Estimates, from a fitted model

For each compound: ML-estimated lattice thermal conductivity [W m⁻¹ K⁻¹]; ML-estimated thermal conductivity [W m⁻¹ K⁻¹]
VGaSi2 = 12.6, 16
AuS2 = 4.94, 7.0
CuBiMoO = 2.52, 8
KCa2TaVO9 = 1.42, 1.8
Sc5Ge2SbTe8 = 1.22, 1.2
SmNiCd = 2.86, 16
CaGeHo2Sb4 = 1.58, 10
NbCoGe = 13.8, 7.4
Cd3Si0.4P0.6 = 0.90, 9
Ba5In2P6 (Pnma) = 1.34, 1.2
La4Si2Ni4Ge7 = 3.90, 20
CuIn2S4 = 3.68, 2.0
BaZn2Bi2 = 1.54, 1.5
Ni0.995Rh0.005As2 = 11.1, 32
RuAl2Te = 3.97, 13
Nd25P33Pd49 = 2.10, 8